Estimated by a model fitted to DFT

{"formula": "wurtzite ZnO", "case": "H_i–Fe_i", "xc": "ML-estimated HSE06", "binding energy (positive if they attract) (Fe_i(+2) + H_i(+1) → Fe_i–H_i(+3)) [eV]": -0.79}